Estimates from a network trained on simulations for possibly hypothetical materials:

GeSr₃Se₄ [Cmmm, orthorhombic] | ML-HSEsol | ion-clamped dielectric constant: 6.13